{"formula": "1L InSe contacted by IrO2(110)", "xc": "ML-r2SCAN+rVV10", "work of adhesion W_adh for rigid separation [J m⁻²]": 0.6}
{"formula": "CuBS2", "sg": "P21/c, #14", "case": "point defect H_i", "xc": "an ML model of the study of a defect (r2SCAN+rVV10, against HSE06's band edges)", "remark": "further charges may be stable", "defect formation enthalpy at mid-gap EF under the growth conditions most favourable to the defect [eV]": 1.2}